Predictions of a model fitted to DFT for possibly hypothetical materials

When tetragonal La2MgPd4P3 in P-4m2, no. 115 is calculated with ML-r2SCAN, the reflectance (650 nm) is 42.9 %.

We ran ML-r2SCAN+SOC on monoclinic Li2BaThSe4 in P2/m, no. 10 and found that its conduction spin splitting coefficient α is 0.0000 eV Å.

When monoclinic YAsSe4 in P2_1/c, no. 14 is calculated with ML-r2SCAN+SOC, the valence spin splitting is 0.00 meV.

We ran ML-r2SCAN on rhombohedral ScZrAs2 in R-3m, no. 166 and found that its least unscreened plasma energy over polarisations is 4.58 eV.

We ran ML-r2SCAN shifted to the HSE06 gap on monoclinic Na3YSc2Se6 in C2/m, no. 12 and found that its onset of direct absorption at 10 per μm is 3.28 eV.

We ran ML-r2SCAN on monoclinic SiAl in P2_1/m, no. 11 and found that its magnetic moment is 0.000 μB/atom.

When tetragonal FeCu2Al4 in I4/mmm, no. 139 is calculated with ML-r2SCAN, the bulk over shear modulus is 1.57.

We ran ML-HSE06 on LiZnPO4 in Pna21 and found that its predicted least direct gap is 6.36 eV.